Surrogate-model predictions

When CoAl(110)/WSi2(001) is calculated with surrogate r2SCAN+rVV10 (remark: this method has passed no lab check, and failed one on pairs that react), the ideal work of separation is 3.8 J m⁻².
When hexagonal Ru(10-11) on top of cubic KBr(100) is calculated with surrogate r2SCAN+rVV10 (remark: this method failed a lab check: work of separation), the ideal work of separation is 0.67 J m⁻².
We ran surrogate r2SCAN+rVV10 on orthorhombic NiGe(101) on top of face-centered cubic Ag(111) and found that its ideal work of separation is 2.06 J m⁻².
When hexagonal V2AlC(0001) on top of hexagonal ZnS(0001)A is calculated with surrogate r2SCAN+rVV10 (remark: this method failed a lab check: work of separation), the ideal work of separation is 2.09 J m⁻².
When P63/mmc Er(10-10) on P4/mmm TiAlN2(001) [rock salt (100)] is calculated with surrogate r2SCAN+rVV10, the ideal work of separation is 2.66 J m⁻².
When antiperovskite Ti3InN(110) on top of orthorhombic PbCl2(100) is calculated with surrogate r2SCAN+rVV10 (remark: this method failed a lab check: work of separation), the ideal work of separation is 2.26 J m⁻².
We ran surrogate r2SCAN+rVV10 on TiSi2(111) (Fddd) on top of hexagonal MoC(10-10) and found that its ideal work of separation is 3.1 J m⁻².
We ran surrogate r2SCAN+rVV10 on orthorhombic LaRh(010) on top of tetragonal Th2N2Te(103) (remark: this method failed a lab check: work of separation) and found that its ideal work of separation is 1.14 J m⁻².
When cubic RbF(100) on top of orthorhombic BaSi2O5(100) is calculated with surrogate r2SCAN+rVV10, the ideal work of separation is 0.51 J m⁻².
When cubic CaF2(111) on top of cubic BaS(100) is calculated with surrogate r2SCAN+rVV10, the ideal work of separation is 0.39 J m⁻².
We ran surrogate r2SCAN+rVV10 on orthorhombic InGaN2(010) [wurtzite (10-10)] on top of olivine-type Ca2GeO4(100) and found that its ideal work of separation is 1.86 J m⁻².
When hexagonal ZrB2(10-11) on top of face-centered cubic Ag(100) is calculated with surrogate r2SCAN+rVV10, the ideal work of separation is 2.4 J m⁻².
When Al(001)/PbO(001) is calculated with surrogate r2SCAN+rVV10 (remark: this method failed a lab check: a work of adhesion's change between two substrates), the ideal work of separation is 0.4 J m⁻².
When P-3m1 CaMg2As2(0001) on R3m MoS2(0001) is calculated with surrogate r2SCAN+rVV10, the ideal work of separation is 0.5 J m⁻².
We ran surrogate r2SCAN+rVV10 on cubic HoTl(110) on top of CsCl-type HoHg(100) and found that its ideal work of separation is 2.21 J m⁻².
We ran surrogate r2SCAN+rVV10 on cubic Rb2Se(111) on top of rhombohedral Ga2O3(0001) and found that its ideal work of separation is 0.79 J m⁻².
We ran surrogate r2SCAN+rVV10 on hexagonal NbAu2(10-10) on top of hexagonal YGa2(0001) and found that its ideal work of separation is 3.46 J m⁻².
We ran surrogate r2SCAN+rVV10 on hexagonal Re(10-10) on top of fcc Pd(100) and found that its ideal work of separation is 5.06 J m⁻².
When cubic LaPb3(110) on top of rhombohedral SrCN2(01-12) is calculated with surrogate r2SCAN+rVV10 (remark: this method failed a lab check: work of separation), the ideal work of separation is 0.72 J m⁻².
When F-43m SiGe(110) on R-3m Bi2Te2Se(0001) is calculated with surrogate r2SCAN+rVV10, the ideal work of separation is 0.37 J m⁻².
We ran surrogate r2SCAN+rVV10 on R-3m PtCoO2(0001) on Pnma PtSi(100) and found that its ideal work of separation is 5 J m⁻².
We ran surrogate r2SCAN+rVV10 on B2 YAg(100) on top of hexagonal CaAgAs(10-10) (remark: this method failed a lab check: work of separation) and found that its ideal work of separation is 2.53 J m⁻².
We ran surrogate r2SCAN+rVV10 on fcc Au(100) on top of orthorhombic KO(010) (remark: this method failed a lab check: work of separation) and found that its ideal work of separation is 0.66 J m⁻².
We ran surrogate r2SCAN+rVV10 on β-WP2(010) on top of hexagonal BaAgSb(10-12) (remark: this method failed a lab check: work of separation) and found that its ideal work of separation is 1.21 J m⁻².
We ran surrogate r2SCAN+rVV10 on α-Ga(111) on top of orthorhombic PdF4(110) (remark: this method failed a lab check: work of separation) and found that its ideal work of separation is 4.22 J m⁻².
When Fm-3m TbTe(100) on I4/mmm PbF4(001) is calculated with surrogate r2SCAN+rVV10 (remark: this method failed a lab check: work of separation), the ideal work of separation is 5.09 J m⁻².
We ran surrogate r2SCAN+rVV10 on cubic Ir(111) on top of rhombohedral Y2C(10-14) and found that its ideal work of separation is 3.7 J m⁻².
When fluorite-type NiSi2(110) on top of monoclinic TiS3(10-1) is calculated with surrogate r2SCAN+rVV10 (remark: this method failed a lab check: work of separation), the ideal work of separation is 1.01 J m⁻².
We ran surrogate r2SCAN+rVV10 on tetragonal W5Si3(100) on top of cubic BaTe(100) (remark: this method failed a lab check: work of separation) and found that its ideal work of separation is 1.14 J m⁻².
When AuCu3-type TmIn3(100) on top of β′-NbRu(111) is calculated with surrogate r2SCAN+rVV10, the ideal work of separation is 3.48 J m⁻².
We ran surrogate r2SCAN+rVV10 on tetragonal Sn(110) on top of orthorhombic CoGe2(110) and found that its ideal work of separation is 2.01 J m⁻².
We ran surrogate r2SCAN+rVV10 on I41/amd Sn(100) on P63/mmc CuScO2(10-10) (remark: this method failed a lab check: work of separation) and found that its ideal work of separation is 0.55 J m⁻².